Estimates, from a fitted model

Bear in mind that Bi<sub>0.95</sub>Au<sub>0.05</sub>F<sub>3</sub> has an ML-estimated second-order elastic constant C12 of 29.9 GPa.